Estimates only: a machine-learned model predicted what each named method would give, and no value below is a calculation or measurement. Some random noise has been added.

The ML-estimated HSE06 functional places the pair binding energy (positive means attraction) for neutral pair from neutral constituents for the complex formed by a substitutional B impurity and a substitutional B impurity in diamond-cubic germanium at -0.71 eV.
The ML-estimated HSE06 complex binding energy for neutral pair from neutral constituents (energy released on pairing) for a defect pair of interstitial N and a S substitutional in Ge is 1.78 eV.
Within the ML-estimated HSE06 approximation, the binding energy (positive if they attract) (between neutral defects) for interstitial Ag next to interstitial Mn in zinc-blende SiGe (F-43m, an ordered alloy) takes the value 0.85 eV.
The entry for the Co–S complex (Co_{Si}–S_{i}) in zinc-blende Si0.5Ge0.5 (an ordered alloy) records the ML-estimated HSE06 binding energy for neutral defects (isolated defects minus complex) as about 1.0 eV.
According to ML-estimated HSE06, the binding energy (neutral pair from neutral constituents, isolated defects minus complex) for Co on Si's site next to interstitial Na in diamond cubic Si (Fd-3m) equals 1.6 eV.
For the complex binding energy for neutral defects (energy released on pairing) for a Wᵢ-Te_Ge pair in germanium, the ML-estimated HSE06 value is 0.79 eV.
The ML-estimated HSE06 number for the complex binding energy (isolated defects minus complex) for neutral defects of a Ba–Br defect pair (Ba_Si–Br_Ge) in zincblende Si0.5Ge0.5 (ordered arrangement of the alloy atoms) is about 3.6 eV.
Within the ML-estimated HSE06 approximation, the binding energy E_b for neutral defects (positive = bound) for Br on Si's site next to interstitial B in diamond cubic Si (Fd-3m) takes the value 3.45 eV.
The ML-estimated HSE06 result for the pair binding energy for neutral defects (positive means attraction) of Sb on Ge's site next to interstitial Ag in zinc-blende SiGe (F-43m, an ordered alloy) is 0.4 eV.
The binding energy for neutral pair from neutral constituents (positive = bound) for the Zn_i–Co_i pair in zinc-blende SiGe (compositionally ordered alloy), according to ML-estimated HSE06, is about 1.3 eV.
The ML-estimated HSE06 functional places the trap binding energy (last interstitial only, all species neutral, positive if trapped) for the O_i defect bound to a vacancy decorated with four S on adjacent substitutional sites in diamond cubic Si (Fd-3m) at 0.71 eV.
With exchange and correlation described by ML-estimated HSE06, the pairing energy for neutral pair from neutral constituents (energy cost of separating the pair) for the Sc–F complex (Sc_Si–F_Si) in diamond cubic silicon is about 3.8 eV.
The ML-estimated HSE06 trap binding energy (last interstitial only, all species neutral, positive if trapped) for the defect in diamond-cubic Ge (#227) made by adding one manganese atom in an interstitial position to a vacant site bordered by one As in substitutional positions is 4.20 eV.
Method: ML-estimated HSE06; property: binding energy (positive if they attract) (between neutral defects); structure: the $\mathrm{Ba_{Si}}$–$\mathrm{Nb_{Ge}}$ pair in zincblende Si$_{0.5}$Ge$_{0.5}$ (F-43m, compositionally ordered alloy); value: 3.5 eV.
ML-estimated HSE06 predicts the binding energy (positive if they attract) (between neutral defects) for Si on Ge's site next to interstitial Ni in diamond-cubic Ge (Fd-3m) to be 0.3 eV.
Next is the molybdenum interstitial trapped by the vacancy-dopant cluster As2V in α-Ge, where ML-estimated HSE06 puts the interstitial detachment energy (cost of moving the added interstitial far from the cluster, all species neutral) at 2.4 eV.
With exchange and correlation described by ML-estimated HSE06, the interstitial binding energy (relative to the existing neutral cluster and a distant neutral interstitial, positive if bound) for diamond-cubic Ge (Fd-3m, cubic) containing the S_i defect attached to a vacant site bordered by three Sn in substitutional positions is 2.4 eV.
When a vacancy with one Bi and two Be on neighbouring lattice sites in diamond cubic Si (Fd-3m) is treated with ML-estimated HSE06, the total binding energy (neutral cluster relative to all its separate neutral parts, positive if bound) is 5.37 eV.
